Ba2B2S3O2 [Pm] by ML-r2SCAN meta-GGA => birefringence 0.215
LiDyS2O8 [P2/c] by ML-HSE06 hybrid DFT => birefringence 0.050
PdCl2 [C2/m] by ML-HSE06 hybrid DFT => birefringence 0.747
ReSnMoSeS4 [P-3] by ML-HSE06 hybrid DFT => birefringence 0.913
NaHg2GaTe4 [I-42m] by ML-HSE06 hybrid DFT => birefringence 0.046
AlRhO3 [R-3] by ML-r²SCAN, of the electrons alone, at long wavelengths => birefringence 0.068
Mg3BiMo2O8 [P2_1/c] by ML-HSE06, of the electrons alone, at long wavelengths => birefringence 0.240
HgAl2TeSe3 [P1] by ML-HSE06 hybrid DFT => birefringence 0.098
LuMoO4F [P-1] by ML-r2SCAN meta-GGA => birefringence 0.069
Bi3ScSe6 [Immm] by ML-r²SCAN and r²SCAN+rVV10 => birefringence 0.488
NbSiSnGeO6 [P1] by ML-HSE06 hybrid DFT => birefringence 0.211
LaZnB3O7 [Cmme] by ML-r2SCAN meta-GGA => birefringence 0.029
NaCa5Ta3V2O18 [P2_1/c] by ML-HSE06 hybrid DFT => birefringence 0.038
BeSiN2 [P-42c] by ML-r2SCAN meta-GGA => birefringence 0.011
Sn2GeO4 [Cc] by ML-HSE06 hybrid DFT => birefringence 0.105
Zn3SnF8 [Cm] by ML-HSE06 hybrid DFT => birefringence 0.038
Ga5Te2As4PSe3S [P-1] by ML-HSE06 hybrid DFT => birefringence 0.278
Sr7Cl2F12 [P-6] by ML-r2SCAN meta-GGA => birefringence 0.011
MgTiO3 [Pnma] by ML-r²SCANh, of the electrons alone, at long wavelengths => birefringence 0.042
BaSe2O5 [P-1] by ML-r2SCAN meta-GGA => birefringence 0.125
GaGeSbS [P3m1] by ML-HSE06 hybrid DFT => birefringence 0.461
KH3S2O6 [P3c1] by ML-HSE06 hybrid DFT => birefringence 0.072
SrLaZnNbO6 [P1] by ML-r2SCAN meta-GGA => birefringence 0.036
Ba6ScGa(BO3)6 [R-3] by ML-r²SCANh, of the electrons alone, at long wavelengths => birefringence 0.022
Ba3ZnTiWO9 [P6_3mc] by ML-HSE06, of the electrons alone, at long wavelengths => birefringence 0.027
Ra2AuSbO6 [I4/m] by ML-r2SCAN meta-GGA => birefringence 0.343
V4In6SnF17 [Pna2_1] by ML-r²SCAN+U and HSE06 => birefringence 0.236
Cd2GeSe4 [I-4] by ML-HSE06 hybrid DFT => birefringence 0.032
Ba2LaInO5 [Cmc2_1] by ML-r²SCAN and r²SCAN+rVV10 => birefringence 0.079
TiSnO3 [Pm-3m] by ML-HSE06 hybrid DFT => birefringence 0.000
Ca2ZrSi8O20 [I422] by ML-HSE06 hybrid DFT => birefringence 0.009
gold monobromide (AuBr) [I4_1/amd] by ML-HSE06 hybrid DFT => birefringence 0.125